Estimates for ideal, clean interfaces

| compound | functional | remark | result |
|---|---|---|---|
| RuAl(111) (Pm-3m)/Al<sub>2</sub>O<sub>3</sub>(0001) (R-3c) interface | ML-estimated r2SCAN+rVV10 | this method failed a lab check: work of separation | work of separation (WoS) 1.7 J m⁻² |
| Cu(100) (Fm-3m)/Fe<sub>3</sub>Al<sub>2</sub>Si<sub>4</sub>(010) (Cmcm) interface | ML-estimated r2SCAN+rVV10 | - | work of separation (WoS) 3.05 J m⁻² |
| anatase-structured TiO<sub>2</sub>(001)–CuAu(101) interface | ML-estimated r2SCAN+rVV10 | this method failed a lab check: a work of adhesion's change between two substrates | interfacial cleavage energy 0.87 J m⁻² |
| KYS<sub>2</sub>(10-14) (R-3m)/As<sub>2</sub>Se<sub>3</sub>(010) (P2<sub>1</sub>/c) interface | ML-estimated r2SCAN+rVV10 | - | work of separation (WoS) 0.38 J m⁻² |